Calculated results with some random noise added

Formula, Symmetry, System, Theory, Remark, Binding energy (positive if they attract) (between neutral defects) [eV]
monoclinic HfO2, P21/c, substitutional S on the O site adjacent to an interstitial Cu atom, approximate HSE06, a level of S_O–Cu_i may be missing, 0.42